Surrogate-model predictions

Task: estimate the estimated DFT-HSE06 result for Ag on Mo's site next to Cl on S's site in 2H-MoS2 (P63/mmc).
Answer: E_bind for neutral defects (> 0 is attractive) 1.67 eV

Q: What does ML-predicted DFT-HSE06 give for the (Mg_Al–W_Al) defect complex in wurtzite AlN?
A: The E_bind for Fermi energy at the conduction band edge (> 0 is attractive) is -0.57 eV.

Task: estimate the surrogate DFT-HSE06 result for the (Cuᵢ–Hᵢ) defect complex in cubic O₃Y₂ (Ia3̄) (remark: shallow levels aren't counted).
Answer: (0/2-) level relative to the valence band maximum 5.18 eV

Q: What does ML-predicted DFT-HSE06 give for Cl on N's site next to interstitial Cu in wurtzite GaN (P63mc)?
A: The E_bind for Fermi energy at the valence band edge (> 0 is attractive) is -1.41 eV.

Q: What does estimated DFT-HSE06 give for the (Ca_Zr–Se_O) defect complex in monoclinic O₂Zr (remark: shallow levels aren't counted)?
A: The (4+/2+) level relative to the valence band maximum is 0.67 eV.

Q: What does ML-estimated DFT-HSE06 give for the (Sc_Al–V_Al) defect complex in α-Al₂O₃ (R3̄c)?
A: The E_bind for Sc_Al× + V_Al× -> (Sc_Al-V_Al)× (> 0 is attractive) is 0.57 eV.

Task: estimate the estimated DFT-HSE06 result for the (Ga_Zn–Sc_In) defect complex in monoclinic GaInO₄Zn (P2/m) (an ordered alloy).
Answer: E_bind for neutral defects (> 0 is attractive) 0.03 eV

Q: What does surrogate DFT-HSE06 give for the (Mo_Ga–Nb_Ga) defect complex in GaSb-I?
A: The E_bind for neutral defects (> 0 is attractive) is 0.09 eV.

Task: estimate the surrogate DFT-HSE06 result for the (Sn_Hf–Ta_Si) defect complex in hafnon (HfO₄Si).
Answer: E_bind for Sn_Hf′′ + Ta_Si• -> (Sn_Hf-Ta_Si)′ (> 0 is attractive) 1.43 eV

Task: estimate the surrogate DFT-HSE06 result for Sc on Hf's site next to Ta on Hf's site in HfO2 (Pca21).
Answer: E_bind for Sc_Hf′ + Ta_Hf′′′ -> (Sc_Hf-Ta_Hf)′′′′ (> 0 is attractive) -0.26 eV

Task: estimate the ML-estimated DFT-r2SCAN result for Ta migration by the interstitial mechanism in La2O3 (P-3m1) (hexagonal, charge +2).
Answer: migration barrier 1.72 eV

Q: What does ML-predicted DFT-HSE06 give for the (Liᵢ–Oᵢ) defect complex in α-quartz O₂Si?
A: The E_bind for Fermi energy at the valence band edge (> 0 is attractive) is -0.88 eV.

Q: What does ML-predicted DFT-HSE06 give for Mo on Ce's site next to Nb on Ce's site in ceria (CeO2) (Fm-3m)?
A: The E_bind for Mo_Ce′ + Nb_Ce× -> (Mo_Ce-Nb_Ce)′ (> 0 is attractive) is 0.38 eV.

Task: estimate the estimated DFT-HSE06 result for the (Lu_W–O_S) defect complex in 2H-S₂W.
Answer: E_bind for Lu_W′ + O_S× -> (Lu_W-O_S)′ (> 0 is attractive) 0.66 eV

Q: What does estimated DFT-HSE06 give for the (La_Ga–Zr_Ga) defect complex in CuAu-I ordered As₂GaIn (an ordered alloy)?
A: The E_bind for La_Ga× + Zr_Ga• -> (La_Ga-Zr_Ga)• (> 0 is attractive) is 0.03 eV.

Q: What does ML-DFT-HSE06 give for the (In_Sn–S_O) defect complex in rutile O₂Sn (P4₂/mnm)?
A: The E_bind for Fermi energy at mid-gap (> 0 is attractive) is 0.93 eV.